Machine-learning estimates:

formula; space group; method; formation energy [eV per atom]
Hf-Pd-Au compound HfPd2Au5; Pm-3; ML-r2SCAN; -0.37